These calculated values have been blurred a little, so none is exact

| crystal | symmetry | system | functional | remark | result |
|---|---|---|---|---|---|
| alpha-aluminum oxide | - | carbon–zirconium complex (C_{Al}–Zr_{Al}) | approximate HSE06 | C_Al–Zr_Al(-3) has rearranged away from the named sites; the host may rearrange around C_Al–Zr_Al(-3); the host may rearrange around C_Al(-3) | binding energy of the complex (positive = bound) for (C_{Al}–Zr_{Al})³⁻ formed from C_{Al}³⁻ + Zr_{Al}⁰ 2.53 eV |
| ferroelectric orthorhombic hafnia | - | carbon–fluorine complex (C_{O}–F_{O}) | approximate HSE06 | - | (4+/2+) CTL above the VBM 3.11 eV |
| silicon-I | - | gold–lithium complex (Au_{Si}–Li_{i}) | approximate HSE06 | - | binding energy of the complex (positive = bound) for E_F at the CBM 1.23 eV |
| 4H-silicon carbide | - | aluminum–boron complex (Al_{Si}–B_{C}) | approximate HSE06 | - | (1-/2-) CTL above the VBM 2.12 eV |
| HfZrO4 | Pc | N on O's site next to Y on Hf's site, an ordered alloy | approximate HSE06 | - | (0/2-) CTL above the VBM 2.59 eV |